| Formula | Space group | Theory | Hole eff. mass [m₀] |
|---|---|---|---|
| TlNpO2(CO3) | P1, triclinic | ML-r²SCAN | 25.8 |
| FrNpBe3CdSe6 | P-1, triclinic | ML-r2SCAN+rVV10 | 5.1 |
| C15H14BrN2O3V | Pc, monoclinic | ML-r2SCAN+rVV10 | 9.0 |
| LaTiVO6 | Cm, monoclinic | ML-r²SCAN | 3.2 |
| C11H16BrN | P21 | ML-r2SCAN+rVV10 | 9.6 |
| YAt3 | I41, tetragonal | ML-r2SCAN+rVV10 | 0.90 |
| LiHoTe2 | P3 | ML-r2SCAN+rVV10 | 0.50 |
| Pb2O5 | P1, triclinic | ML-r2SCAN+rVV10 | 3.3 |